Values estimated by a neural network for known or invented materials (not simulated directly):

Im-3m W(100) on Fd-3m Bi2Sn2O7(110) | ML-r2SCAN+rVV10 with HSE06 band edges (remark: this method failed a lab check) | electron barrier height: 0.72 eV
Fm-3m TaC(100) on I-4 BAsO4(100) | ML-r2SCAN+rVV10 with HSE06 band edges (remark: this method failed a lab check) | electron barrier height: 1.08 eV
P63/mmc Ti2GaN(0001) on Pnma PbV2O6(001) | ML-r2SCAN+rVV10 with HSE06 band edges (remark: this method failed a lab check) | electron barrier height: 0.51 eV
WN(10-12) on a Sr4P2O(001) substrate | ML-r2SCAN+rVV10 with HSE06 band edges (remark: this method failed a lab check) | electron barrier height: 0.32 eV
FePt(101) on an InS(010) substrate | ML-r2SCAN+rVV10 with HSE06 band edges (remark: this method failed a lab check) | electron barrier height: 0.85 eV
SiTe2(01-11) on a Rb2CaH4(001) substrate | ML-r2SCAN+rVV10 with HSE06 band edges (remark: this method failed a lab check) | electron barrier height: 3.86 eV
Pm-3m ThTe(111) on P63/m Si3N4(0001), fit 2 | ML-r2SCAN+rVV10 with HSE06 band edges (remark: this method failed a lab check) | electron barrier height: 3.64 eV
MgAg(100) on a Sr2In2O5(100) substrate | ML-r2SCAN+rVV10 with HSE06 band edges (remark: this method failed a lab check) | electron barrier height: 0.17 eV
Os(10-11) on a Lu2Ti2O7(100) substrate | ML-r2SCAN+rVV10 with HSE06 band edges (remark: this method failed a lab check) | electron barrier height: 1.20 eV
CoAl(100) on a MoSe2(0001) substrate | ML-r2SCAN+rVV10 with HSE06 band edges (remark: this method failed a lab check) | electron barrier height: 0.59 eV
Cs(110) on an As2Se3(010) substrate, fit 2 | ML-r2SCAN+rVV10 with HSE06 band edges (remark: this method failed a lab check) | electron barrier height: 0.66 eV
Pt3Ge(101) on a Ba2HfS4(001) substrate | ML-r2SCAN+rVV10 with HSE06 band edges (remark: this method failed a lab check) | electron barrier height: -0.26 eV